Estimated by a model fitted to DFT

NiSi2 (Fm-3m), Hf migration by the vacancy mechanism, fluorite-type, on Ni's site, paired with a vacancy of Ni | estimated r2SCAN meta-GGA | migration barrier: 2.91 eV
2H-WSe2 (P63/mmc, hexagonal), interstitial vanadium atom complexed with Cl on the Se site | ML-HSE06 hybrid DFT | binding energy (positive if they attract) (Fermi level at mid-gap): -0.29 eV
cubic Y2O3 (Ia-3), Sr on Y's site next to Zn on Y's site | estimated HSE06 hybrid DFT | binding energy (positive if they attract) (Sr_Y(-1) + Zn_Y(-1) → Sr_Y–Zn_Y(-2)): 0.02 eV
diamond-cubic Si, Ta(i) migration, doubly positive | ML-predicted HSE06 hybrid DFT | migration barrier: 2.37 eV
low quartz (SiO2), native O interstitial complexed with B on the Si site (O(i)–B(Si)) | estimated HSE06 hybrid DFT | binding energy (positive if they attract) (B_Si(0) + O_i(+1) → B_Si–O_i(+1)): 2.11 eV
α-Al2O3 (R-3c, rhombohedral), interstitial Fe atom complexed with Ge on the Al site (Fe(i)–Ge(Al)) | ML-estimated HSE06 hybrid DFT (remark: shallow levels aren't counted) | transition level above valence band (+4/+3): 0.97 eV
tetragonal SrTiO3 (I4/mcm), interstitial K next to interstitial Ni | ML-estimated HSE06 hybrid DFT (remark: shallow levels aren't counted) | transition level above valence band (+3/+2): 1.92 eV
wurtzite GaN, interstitial Ni atom complexed with an interstitial Be atom (Ni(i)–Be(i)) | ML-estimated HSE06 hybrid DFT | binding energy (positive if they attract) (Fermi level at the conduction band's bottom): 0.67 eV
anatase (TiO2), interstitial vanadium atom complexed with a Ti-site vacancy | ML-HSE06 hybrid DFT (remark: shallow levels aren't counted) | transition level above valence band (-1/-2): 3.33 eV
4H-SiC, S on the C site complexed with As on the C site (SC–AsC) | ML-predicted HSE06 hybrid DFT | binding energy (positive if they attract) (As_C(+1) + S_C(+2) → As_C–S_C(+3)): -0.89 eV
wurtzite AlN, interstitial Mn atom complexed with Mn on the Al site (Mn(i)–Mn(Al)) | ML-HSE06 hybrid DFT (remark: shallow levels aren't counted) | transition level above valence band (+1/0): 2.61 eV
BN (F-43m), Zr on B's site next to interstitial Li | ML-predicted HSE06 hybrid DFT | binding energy (positive if they attract) (Zr_B(+1) + Li_i(+1) → Zr_B–Li_i(+2)): -0.17 eV